Approximate values from a learned model for possibly hypothetical materials.

Formula, Symmetry, Theory, "ε″ (interband, 1 eV)"
In₁₄Co₇Zr₉, No. 13, ML-DFT (r2SCAN), 36.1